Machine-learning estimates, not calculations

monoclinic HfO2 (P21/c), Ta on Hf's site next to Ti on Hf's site / ML-hybrid DFT (HSE06) / binding energy (positive if they attract) (Ta_Hf(-1) + Ti_Hf(-1) → Ta_Hf–Ti_Hf(-2)) 0.01 eV
α-aluminum(III) oxide (No. 167), V_Al–Niᵢ pair / estimated hybrid DFT (HSE06) (remark: shallow levels aren't counted) / transition level above valence band (-1/-2) 4.35 eV
4H-SiC (P63mc), Cl on C's site next to Zr on Si's site / estimated hybrid DFT (HSE06) (remark: shallow levels aren't counted) / transition level above valence band (0/-1) 2.75 eV
diamond-cubic germanium, Bi_Ge–Liᵢ pair / surrogate hybrid DFT (HSE06) (remark: shallow levels aren't counted) / transition level above valence band (+2/0) 0.58 eV
hafnium(IV) silicate (No. 141), W hopping between interstitial positions, zircon-type, charge state +3 / ML-estimated DFT (r2SCAN) / migration barrier 1.06 eV
wurtzite beryllium monoxide (No. 186), Li_Be–P_Be pair / ML-hybrid DFT (HSE06) (remark: shallow levels aren't counted) / transition level above valence band (+2/0) 3.83 eV
zinc-blende CdTe (F-43m), Br on Te's site next to interstitial H / ML-predicted hybrid DFT (HSE06) / binding energy (positive if they attract) (Br_Te(+1) + H_i(-1) → Br_Te–H_i(0)) 0.88 eV
monoclinic gallium sesquioxide, Mo_Ga–Ti_Ga pair / ML-predicted hybrid DFT (HSE06) / binding energy (positive if they attract) (Mo_Ga(0) + Ti_Ga(+1) → Mo_Ga–Ti_Ga(+1)) 0.06 eV